# Output of a DFT surrogate for real and hypothetical materials

Calculations on Bi-doped TeO2 glass (19 cation % Bi) with ML-DFT-r2SCAN (remark: a learned potential made the glass) yield a static dielectric constant of 24.1. Calculations on Y-Si-Hf-O glass (cation ratio Y:Si:Hf = 44:36:20) with ML-DFT-r2SCAN (remark: a learned potential made the glass) yield a static dielectric constant of 12.8.